Approximate values: calculated results with some random noise added.

Here the change in the band-edge discontinuities (Ge side minus Si side) for lead substituted for germanium or silicon at the interface of Ge grown on Si(110) (2D concentration of 1.59×10¹⁴ atoms per cm²) is given by approximate HSE06 as 0.0 eV.
The change in the band discontinuities ΔEv and ΔEc (In0.5Al0.5As minus In0.5Ga0.5As) that approximate r2SCAN assigns to Fe substituting for Al, Ga or In at the In0.5Al0.5As/In0.5Ga0.5As(001) interface (2D concentration of 1.44×10¹⁴ atoms per cm²) is 0.0 eV.
Q: What is the approximate r2SCAN change in the band discontinuities ΔEv and ΔEc (Al0.25Ga0.75N minus GaN) for Sc substituting for Al or Ga at the Al0.25Ga0.75N/GaN(0001) interface (2D concentration of 0.95×10¹⁴ atoms per cm²)? A: 0.0 eV.
Turning to Sc substituting for Ga or In at the In0.25Ga0.75N/GaN(0001) interface (2D concentration of 2.85×10¹⁴ atoms per cm²) (remark: a nearly equal site gives another shift), the approximate r2SCAN change in the band discontinuities ΔEv and ΔEc (In0.25Ga0.75N minus GaN) amounts to about 0.13 eV.
Based on approximate r2SCAN, the band offset shift (Si0.5Ge0.5 − Si) for substitutional C on Ge or Si sites at the Si0.5Ge0.5/Si(111) interface (2D concentration of 0.65×10¹⁴ atoms per cm²) (remark: the alloy is an ordered stand-in) is estimated at about -0.03 eV.
The change in the band offsets of Si relative to Si0.75Ge0.25 for the Si/Si0.75Ge0.25(001) heterostructure with Sn replacing an interfacial Ge or Si atom (2D concentration of 1.66×10¹⁴ atoms per cm²) (remark: the alloy is an ordered stand-in), according to approximate HSE06, is 0.01 eV.
Approximate r2SCAN change in the band discontinuities ΔEv and ΔEc (In0.25Ga0.75N minus GaN) for arsenic substituted for nitrogen at the interface of In0.25Ga0.75N grown on GaN(0001) (2D concentration of 0.71×10¹⁴ atoms per cm²): 0.0 eV.
What does approximate r2SCAN give for the change in the band discontinuities ΔEv and ΔEc (Al0.25Ga0.75N minus GaN) of Sc substituting for Al or Ga at the Al0.25Ga0.75N/GaN(0001) interface (2D concentration of 0.95×10¹⁴ atoms per cm²)? -0.01 eV.
We consider Sn in place of Ge or Si at the interface of Si0.75Ge0.25 on Si(110) (1.19×10¹⁴ per cm²) (remark: the alloy is an ordered stand-in), for which the approximate r2SCAN band offset shift (Si0.75Ge0.25 − Si) is about 0.0 eV.
System: Al substituting for Ga or In at the In0.25Ga0.75As/GaAs(001) interface (2D concentration of 1.56×10¹⁴ atoms per cm²); functional: approximate r2SCAN; change in the band discontinuities ΔEv and ΔEc (In0.25Ga0.75As minus GaAs): -0.01 eV.
With the approximate HSE06 functional, the band offset shift (GaAs − Ge) for the GaAs/Ge(110) heterojunction with Se replacing an interfacial Ge atom (2D concentration of 1.46×10¹⁴ atoms per cm²) works out to 0.43 eV.
With the approximate r2SCAN functional, the change in the band discontinuities ΔEv and ΔEc (In0.25Ga0.75N minus GaN) for Sc in place of Ga or In at the interface of In0.25Ga0.75N on GaN(0001) (2.85×10¹⁴ per cm²) (remark: a nearly equal site gives another shift) works out to about 0.1 eV.
Based on approximate r2SCAN, the change in the band discontinuities ΔEv and ΔEc (In0.5Al0.5As minus InP) for Sb substituting for As or P at the In0.5Al0.5As/InP(001) interface (2D concentration of 0.72×10¹⁴ atoms per cm²) is estimated at about 0.00 eV.
